# Machine-learning estimates for materials that may not exist

| crystal | space group | method | electronic dielectric constant |
|---|---|---|---|
| Ru2Ti6PdBa18O36 | Fmmm | ML-r²SCAN | 5.25 |